A fitted model's guesses for known or invented materials (not simulated directly).

When the Ag(Cd) defect in CdSiP2 [No. 122] (in the growth environment that most promotes this defect) is calculated with ML-r2SCAN with HSE06 band edges (remark: further charges may be stable), the formation energy at the VBM for charge state -1 is 1.35 eV.

When interstitial O in CaGa2O4 [Fd-3m] (in the growth that favours it most) is calculated with ML-r2SCAN with HSE06 band edges (remark: further charges may be stable), the formation energy at the VBM for charge state -1 is 5.51 eV.

We ran ML-r2SCAN+rVV10 with HSE06 band edges on the As(O) defect in CaAlAsS2O2 [No. 107] (in the growth environment that most promotes this defect) (remark: further charges may be stable) and found that its formation energy at the VBM for charge state -1 is 4.50 eV.

When Y on Ge's site in Mg2GeO4 [Pnma] (in the growth that favours it most) is calculated with ML-r2SCAN with HSE06 band edges (remark: further charges may be stable), the formation energy at the VBM for charge state -1 is 5.35 eV.

When S on P's site in MgAlPSe [R3m] (in the growth that favours it most) is calculated with ML-r2SCAN with HSE06 band edges (remark: further charges may be stable), the formation energy at the VBM for charge state -1 is 4.67 eV.

We ran ML-r2SCAN with HSE06 band edges on the F(Se) defect in Zn8Se7S [No. 216] (in the growth environment that most promotes this defect) (remark: further charges may be stable) and found that its formation energy at the VBM for charge state -1 is 3.81 eV.

When the H(i) defect in Li2Al2Se3S [No. 5] (in the growth environment that most promotes this defect) is calculated with ML-r2SCAN+rVV10 with HSE06 band edges (remark: further charges may be stable), the formation energy at the VBM for charge state -1 is 4.11 eV.

We ran ML-r2SCAN with HSE06 band edges on As on S's site in Cu2ZnSiS4 [I-42m] (in the growth that favours it most) (remark: further charges may be stable) and found that its formation energy at the VBM for charge state -1 is 2.21 eV.

We ran ML-r2SCAN with HSE06 band edges on the v(N) defect in C4H6N6O3 [No. 15] (in the growth environment that most promotes this defect) (remark: further charges may be stable) and found that its formation energy at the VBM for charge state -1 is 4.92 eV.

When the As(Se) defect in Rb4Th2(P2Se6)3 [No. 2] (in the growth environment that most promotes this defect) is calculated with ML-r2SCAN+rVV10 with HSE06 band edges (remark: further charges may be stable), the formation energy at the VBM for charge state -1 is 2.29 eV.

When a Dy dopant on a Pb site in Pb₂ZrTiO₆ [P4mm, No. 99] (optimal growth conditions for forming the defect) is calculated with ML-r2SCAN with HSE06 band edges (remark: further charges may be stable), the formation energy at the VBM for charge state -1 is 5.46 eV.

We ran ML-r2SCAN+rVV10 with HSE06 band edges on the F(Te) defect in AgMg2AlTe4 [No. 121] (in the growth environment that most promotes this defect) (remark: further charges may be stable) and found that its formation energy at the VBM for charge state -1 is 3.90 eV.